Estimates for ideal, clean interfaces

Task: estimate the ML-predicted r2SCAN+rVV10 result for Nb2AlC(0001) on top of HfGeTe4(010) (remark: this method failed a lab check: work of separation).
Answer: work per unit area to separate the interface into two free surfaces 2.64 J/m2

Q: What does ML-predicted r2SCAN+rVV10 give for Ti2AlN(10-10) on top of TaB(111)?
A: The work per unit area to separate the interface into two free surfaces is 2.65 J/m2.

Q: What does ML-predicted r2SCAN+rVV10 give for TaB2(10-11) on top of GdSb(100)?
A: The work per unit area to separate the interface into two free surfaces is 1.88 J/m2.

Q: What does ML-predicted r2SCAN+rVV10 give for TmTl(111) on top of Ti5Se4(110)?
A: The work per unit area to separate the interface into two free surfaces is 1.42 J/m2.